Surrogate-model predictions

monoclinic HfO2, complex of a Ti_Hf substitution and a Fe atom at an interstitial site / surrogate HSE06 (remark: shallow levels aren't counted) / location of ε(+4/+3) above the valence band edge: 0.94 eV